- samarium osmium silicide (SmOs2Si2) in Fddd: ML-r²SCAN luminous transmittance of a 10 nm thick film 36 %
- Ni2Pt2Zn3 in C2/m: ML-r²SCAN luminous transmittance of a 10 nm thick film 25 %